Machine-learning estimates, not calculations

{"compound": "tetragonal Ti5Te4 (100) covered by pyrochlore Bi2Ir2O7 (110)", "method": "ML-estimated r2SCAN+rVV10", "work of separation (WoS) [J m-2]": 2.77}
{"compound": "Pnma SrY2O4(001) on F-43m ZnSe(110)", "method": "ML-estimated r2SCAN+rVV10", "work of separation (WoS) [J m-2]": 0.66}
{"compound": "ZrSi2-type HfGe2 (010) covered by monoclinic Pd7Se2 (001)", "method": "ML-estimated r2SCAN+rVV10", "work of separation (WoS) [J m-2]": 3.08}
{"compound": "rhombohedral RbTmS2 (10-11) covered by cubic NbC (100)", "method": "ML-estimated r2SCAN+rVV10", "remark": "this method failed a lab check: work of separation", "work of separation (WoS) [J m-2]": 0.5}
{"compound": "tetragonal CaO2 (001) covered by tetragonal Co2B (101)", "method": "ML-estimated r2SCAN+rVV10", "remark": "this method failed a lab check: work of separation", "work of separation (WoS) [J m-2]": 3.59}
{"compound": "tetragonal ZrSiS (001) covered by tetragonal NbP (001)", "method": "ML-estimated r2SCAN+rVV10", "work of separation (WoS) [J m-2]": 2.42}
{"compound": "P-6m2 WC(10-10) on Pnma BaCu2S2(100)", "method": "ML-estimated r2SCAN+rVV10", "remark": "this method failed a lab check: work of separation", "work of separation (WoS) [J m-2]": 1.98}
{"compound": "P63/mmc Ti2AlN(0001) on Pnma Ni3B(010)", "method": "ML-estimated r2SCAN+rVV10", "work of separation (WoS) [J m-2]": 5.83}